Surrogate-model predictions

compound; theory; remark; work of separation [J/m²]
film of Pd₂B (101) on CaZn₂P₂ (101̄1); ML-r2SCAN+rVV10; this method failed a lab check: work of separation; 1.5
film of BeTe (111)B on ZrCl₂ (0001); ML-r2SCAN+rVV10; -; 0.2
film of MnPt (110) on TaB₂ (0001); ML-r2SCAN+rVV10; -; 4.7
film of SrO (100) on BaAl₂O₄ (0001); ML-r2SCAN+rVV10; -; 1.6
film of DyH₂ (111) on monoclinic MoO₂ (010); ML-r2SCAN+rVV10; -; 2.7
P63/mmc Ru(10-11) on Fd-3m ZnFe2O4(100); ML-r2SCAN+rVV10; this method failed a lab check: work of separation; 2.2
Im-3m Li(100) on I4/mcm Ta2Ni(110); ML-r2SCAN+rVV10; -; 2.5
film of HfC (100) on PbTe (100); ML-r2SCAN+rVV10; this method failed a lab check: work of separation; 0.8
Au (001)/scheelite-type PbWO₄ (001) interface; ML-r2SCAN+rVV10; this method failed a lab check: a work of adhesion's change between two substrates; 0.6
film of ZrGe (110) on TaB (001); ML-r2SCAN+rVV10; -; 3.4
film of YSb (100) on Zr₂Si (101); ML-r2SCAN+rVV10; -; 1.8
film of RuO₂ (100) on Bi₄Si₃O₁₂ (110); ML-r2SCAN+rVV10; this method failed a lab check: work of separation; 1.2